LiSn3FeC4 (space group R3m)
functional: ML-DFT (r2SCAN)
room-temperature resistivity: 45 uOhm cm

Cu3AuGa (space group Pnma), (102) surface
functional: an ML model of the study of adsorption in HSE06+D4 (starting from r²SCAN's structures)
S adsorption energy (HSE06+D4): -1.4 eV

ReAu5Bi6Sb6 (space group P-3), (0001) surface
functional: ML-DFT (r2SCAN)
E_vac − E_F: 4.4 eV

FeNi47Ge23B (space group Cmcm)
functional: ML-DFT (r2SCAN)
shear elastic modulus: 69 GPa

Lu2ZrO5 (space group Pnma)
functional: ML-GW (G₀W₀@r²SCAN)
estimated E_g: 5.4 eV

YSm2Ge3 (space group P63mc), (10-11) surface
functional: ML-DFT (r2SCAN)
surface energy per unit area: 1.1 J/m²

NdMg2(111) contact to SrV2O6(001)
functional: ML-r²SCAN+rVV10 with HSE06 band edges
remark: this method failed a lab check; 4f levels left out
Schottky barrier to the conduction band: 0.5 eV

Y2Be2ZrO7 (space group P-421m)
functional: ML-DFT (r2SCAN)
ε_∞: 3.9